Crystal & Symmetry & System & Theory & Result \\
\hline
NbVNPb & P6₃mc & - & ML-DFT-r2SCAN & elastic constant (C13) 88 GPa \\
BaCaTi₂O₆ & R3m & - & ML-DFT-r2SCAN & volume 12.2 Å³/atom \\
C₁₇H₁₅NS & P2₁ & - & ML-DFT-r2SCAN & r2SCAN gap without the coupling 3.05 eV \\
Fr₂Cl & I4/mmm & - & ML-vdW-DF3-opt2 & net moment 0.000 μB/atom \\
TaAl₁₂ & P6₃/m & - & ML-DFT-r2SCAN & absorption of a small sphere in water (400 to 700 nm) 6.64 μm²/μm³ \\
HfAs5Mo6 & Immm & - & ML-DFT-r2SCAN & unscreened plasma energy of free electrons 2.99 eV \\
C₁₀H₁₃Hg₂NO₄ & P1̄ & - & ML-r2SCAN+rVV10 & density 3.26 g/cm³ \\
Nd₂O₂S (011̄1) grown on Cu₂GeSe₃ (010) & - & - & ML-r2SCAN+rVV10 & interface dipole -1.13 eV \\
MgNiZrO4 & Imma & at 300 K & ML-r2SCAN+U & median free path (heat carriers) 115 nm \\
SrAg₂HfSe₄ & I222 & - & ML-r2SCAN+rVV10 and r2SCAN & largest harvesting figure 2.43 GPa \\
Mg₂Ag₂Cu₂InMn & P4̄m2 & - & ML-DFT-r2SCAN & absorption of a small sphere in water (700 to 1350 nm) 4.27 μm²/μm³ \\
Th3CrC3 & Cmcm & - & ML-DFT-r2SCAN & mean interband ε2 from 800 to 2500 nm 21.8 \\
La₅Ga₄N₉ & Pbcm & - & ML-DFT-r2SCAN & transverse sound speed 3.26 km/s \\
Th₈Sm₇Ge₁₀ & Cmmm & - & ML-DFT-r2SCAN & Debye temperature 245 K \\
ThAu₄Zn & C2/m & - & ML-DFT-r2SCAN & interband ε2 (3 eV) 9.9 \\
GaCu₆Zn₆ & Immm & - & ML-DFT-r2SCAN & permittivity at 633 nm (ε2) 24.8 \\